Estimates, from a fitted model

# ML-estimated linear expansion coefficient [10⁻⁶/K]; ML-estimated melting temperature [kelvins]
SiSe: 10 1113
LiNiO₃ (lithium nickel oxide) [Pnma, #62]: 16 1056
Al4GeS4 [P63mc]: 9 1332
CoI₃ (cobalt iodide): 29 564
Co₀.₇₉Mn₀.₂₁ intermetallic: 10 1651
Nb₀.₈₅₆V₀.₂₁₄S₂ (niobium vanadium sulfide): 11 1508
Ta₆Sn₂B (tantalum tin boride): 7.6 2343
BaMn2O10Te: 12 1052